A fitted model's guesses for materials that may not exist

Compound	Space group	Method	Result
monoclinic PtYF$_{7}$	No. 14	ML-r2SCAN shifted to the HSE06 gap	predicted optical absorption onset relative to E$_{g}$ 0.131 eV
monoclinic Co$_{6}$Zn$_{18}$HfSm$_{3}$	No. 10	ML-r2SCAN	imaginary part of the interband dielectric function at 2 eV 21.2
rhombohedral Sn$_{3}$PtSe$_{8}$	No. 166	ML-r2SCAN+rVV10 shifted to the HSE06 gap	absorption threshold for vertical transitions at α = 10 μm⁻¹ 2.02 eV
orthorhombic Bi$_{3}$Sr$_{5}$O	No. 62	ML-r2SCAN	imaginary part of the interband dielectric function at 3 eV 9.7
RbVMoO6	Pnma	ML-r2SCAN	magnetic moment 0.000 Bohr magnetons per atom
orthorhombic InScSr$_{2}$As$_{3}$S$_{11}$	No. 30	ML-r2SCAN+rVV10 and r2SCAN	second-order elastic constant C$_{44}$ 17.3 GPa
monoclinic diniobium pentoxide	No. 12	ML-r2SCAN+rVV10 shifted to the HSE06 gap	constringence 24.1
orthorhombic ThNaRbTe$_{3}$	No. 63	ML-r2SCAN+rVV10 shifted to the HSE06 gap	refractive index at 589 nm 2.78
rhombohedral MnAg$_{2}$NaBr$_{6}$	No. 146	ML-r2SCAN+U	magnetic moment 0.419 Bohr magnetons per atom
monoclinic In$_{10}$Sr$_{10}$N$_{3}$F$_{2}$	No. 12	ML-r2SCAN	second-order elastic constant C$_{11}$ 72 GPa
triclinic MgCuAs$_{2}$O$_{7}$	No. 2	ML-r2SCAN and HSE06	highest polar longitudinal optical phonon frequency 984 cm⁻¹
trigonal Zr$_{6}$Ge$_{2}$N	No. 164	ML-PBEsol	Young's modulus E 144 GPa